Estimates, from a fitted model

For each compound: ML-estimated bandgap [electron volts]; ML-estimated melting point [kelvins]
Li2.94Ag0.06BO3: 5.16, 1200
AlVO4: 3.34, 1500
ScV2H3O8: 3.16, 1000
RbGaSe2: 2.71, 1100
K0.4Na1.6IrF6: 2.11, 830
NaSm(BTe3)2: 0.96, 970
NdMg2O5: 4.74, 1900
SnGe3Sb8Se14S3: 1.02, 820
Li5GaS4: 3.92, 1300
La0.3Bi1.7S3: 0.90, 1200
monoclinic RuSi4 (C2/c, No. 15): 0.60, 1500
HfNbN3: 1.58, 2300
BRhO3: 2.46, 1600
Ga1.76Cu0.24S2.65: 2.57, 1400
K0.8Rb1.2SrTa2O7: 3.81, 1700
Cs2CuGe4O10: 3.16, 1300